Estimated by a model fitted to DFT

| Compound | Functional | Work of separation [J/m²] |
|---|---|---|
| chalcopyrite MgGeP2(001)/cubic BaZrO3(110) | ML-predicted r2SCAN+rVV10 | 1.46 |